Estimates, from a fitted model

# ML-estimated ionization energy [eV]; ML-estimated volume per atom [Å³]
Ca₀.₉Pb₀.₁O is 4.54 14.34
Na₉HoAl₃P₇ is 3.29 22.4
ordered GeTe₀.₅S₀.₅ (Pnma) is 5.27 23.9
Zn₁.₅₃Sn₀.₄₇N₂ (P6₃mc) is 5.71 12.34
CrGa3Sb5 is 4.87 25.0
K₃CoP is 2.56 34.0
OH₆NSnI₃ is 5.52 19.26
SrIrBr₂Cl₄ is 7.35 27.6
Hf₈CdAg₂H₁₂N₁₆ is 4.86 10.35
Mg₂SbN₃ is 5.72 13.39
AlS is 6.61 20.9
Na₄Ca₃Bi₂Te₉O₂₇ is 6.28 15.88
Pd₃S₅ is 5.47 19.18
RbSnCl₃ is 6.53 32.2
Zn0.94Sn1.06O2 is 5.82 15.55
Te₀.₇S₀.₃ is 5.49 30.0
AgTe₂VF₁₁ is 7.94 14.98
K₂NaCoF₆ is 6.30 14.02
ordered SnSe₀.₅S₀.₅ is 4.91 25.4
As₄MnSe₇ is 5.45 24.5
K₅Sn₅H₄Pd₄S₁₇N (I4̄m2) is 5.57 23.8
Si₀.₉₉Ge₀.₀₁ is 5.28 20.1
AlSe is 5.89 24.3
Cs₃Ga₀.₂Al₀.₈As₂ is 2.02 38.9